ML estimates for real and hypothetical materials.

compound & functional & remark & Schottky barrier to the conduction band [eV] \\
\hline
monolayer h-BN on IrO2(110) & ML-r²SCAN+rVV10 with HSE06 band edges & this method failed a lab check & 3.95 \\